Approximate values: calculated results with some random noise added.

Approximate r2SCAN+rVV10 | Cmcm ScSi(001) on R-3m Bi2Te2Se(0001) (remark: this method failed a lab check: work of separation) | work of separation | 0.9 J/m2
This section concerns Pnma Cr3C2(001) on Pbcn CaNb2O6(100) (remark: this method failed a lab check: work of separation), whose work of separation in approximate r2SCAN+rVV10 is 2.5 J/m2.
Here the work of separation for Mo(110) on ThO2(110) (fluorite structure) (remark: this method failed a lab check: a work of adhesion's change between two substrates) is given by approximate r2SCAN+rVV10 as about 1.21 J/m2.
With exchange and correlation described by approximate r2SCAN+rVV10, the work of separation for P63/mmc MgMoN2(0001) on I-42m Zr3GeO8(101) is about 3.27 J/m2.
The entry for P-4m2 InGaSb2(100) [zincblende (110)] on P-43m Cu3TaS4(110) records the approximate r2SCAN+rVV10 work of separation as 0.65 J/m2.
The approximate r2SCAN+rVV10 data give the work of separation for the V-terminated V₃Si(001)–TiAl(101) interface as about 3.5 J/m2.
As for TiSi(001) deposited on LaTaO₄(011) (remark: this method failed a lab check: work of separation), the work of separation with approximate r2SCAN+rVV10 comes out at about 1.23 J/m2.
With the approximate r2SCAN+rVV10 functional, the work of separation for LaN(100) deposited on BaSb₂O₆(101̄2) works out to about 1.19 J/m2.
The approximate r2SCAN+rVV10 work of separation for MoSi₂(001) deposited on W₅Si₃(100) is about 3.1 J/m2.
Note that the approximate r2SCAN+rVV10 work of separation for the polar orthorhombic hafnia-type ZrO₂(100)–Au(111) interface (remark: this method failed a lab check: a work of adhesion's change between two substrates) is 0.5 J/m2.
Method: approximate r2SCAN+rVV10; property: work of separation; structure: WSe₂(0001) deposited on AgAlSe₂(101); value: about 0.74 J/m2.
Our approximate r2SCAN+rVV10 estimate of the work of separation for Pt(110) deposited on FeCo(110) is about 4.83 J/m2.
Within the approximate r2SCAN+rVV10 approximation, the work of separation for NaMgF₃(001) deposited on trigonal SiO₂(101̄0) takes the value about 2.18 J/m2.
The work of separation for ScTaO₄(010) deposited on Bi₂Se₃(0001), according to approximate r2SCAN+rVV10, is 0.08 J/m2.
Approximate r2SCAN+rVV10 predicts the work of separation for I4/mmm SrGa4(103) on I4/mcm Mo2B(101) to be 3.18 J/m2.
